| compound | space group | case | method | remark | result |
|---|---|---|---|---|---|
| O₈Sb₃Ta | P1̄, triclinic | - | ML-DD-r²SCANH with spin-orbit coupling | - | predicted energy band gap 4.15 eV |
| SSc₄Sn₃(201) surface | Cmmm, orthorhombic | - | ML-DFT-PBEsol | - | work function Φ 4.04 eV |
| MgRh₄V₃YZn | Pmma, orthorhombic | - | ML-DFT (r2SCAN) | - | unscreened plasma frequency 2.52 eV |
| AlAsO₆Ru | P4₂nm, tetragonal | - | ML-DFT (r2SCAN) | without LO-TO splitting | ω_max(Γ) 818 cm⁻¹ |
| Co₃Rh₃Ta₂ | Pmmm, orthorhombic | - | ML-DFT (r2SCAN) | - | B_0 236 GPa |
| amorphous ZnAlHfInOx (Zn:Al:Hf:In = 49:26:15:10) | - | - | ML-r²SCAN+rVV10 | a learned potential made the glass | Young's modulus (Y) 113 GPa |
| amorphous Sc-Sr-Ta-O-N (cation ratio Sc:Sr:Ta = 72:24:4, N/(N+O) = 0.3) | - | - | ML-DFT (r2SCAN) | a learned potential made the glass | predicted band gap including tail states 2.76 eV |
| a-SiO₂/a-HfO₂ (oxide layer: 75% Pm + 25% Nb) | - | - | ML-DFT (r2SCAN) | a learned potential made the glass; this method failed a lab check; the HfO2 is largely crystalline | ΔV_th -0.404 V |
| amorphous Ni–P–N (39 at.% Ni, 7 at.% P and 54 at.% N) | - | - | ML-DFT (r2SCAN) | a learned potential made the glass | density (d) 5.06 g/cc |
| P-3m1 MgBe2N2(10-11) on Pnma Bi2S3(100) | - | - | ML-r²SCAN+rVV10 with HSE06 band edges | - | VBO (MgBe₂N₂ − Bi₂S₃) 0.93 eV |
| F₆SbTl(011̄8) surface | R3̄m, rhombohedral | from the bulk band edges | ML-DFT (r2SCAN) | - | VBM depth below vacuum 8.91 eV |
| BaDyO₇Sn₄ | P1, triclinic | - | ML-r²SCAN+U | 4f levels left out | predicted energy band gap 1.33 eV |